Surrogate-model predictions for materials that may not exist (not first-principles results).

ML-r²SCAN+rVV10, averaged at 300 K run on orthorhombic Ge2Au2S7 (P21212, #18) finished: average hole effective mass = 2.2 mₑ